compound, space group, theory, shear elastic modulus [GPa]
Zr2Ti3Zn3H3Au, I-4, ML-r2SCAN meta-GGA, 55